Approximate values from a learned model for known or invented materials:

According to ML-r2SCAN with hybrid band edges, amorphous Sm2O3 on InGaAs2 (remark: a learned potential made the glass; this method failed a lab check; 4f levels left out) has a ΔEc (insulator relative to the semiconductor) of 2.33 eV.